Surrogate-model predictions for materials that may not exist (not simulated directly)

ML-r2SCAN run on CuSc2Te2 in No. 72 finished: interband contribution to ε2 at 0.75 eV = 14
ML-r2SCAN run on Cr4Pd9Rh9Au2 in Cm finished: interband contribution to ε2 at 0.75 eV = 99
ML-r2SCAN run on CoNi3Ge2 in No. 8 finished: interband contribution to ε2 at 0.75 eV = 49
ML-r2SCAN run on BaFe2B2 in No. 161 finished: interband contribution to ε2 at 0.75 eV = 28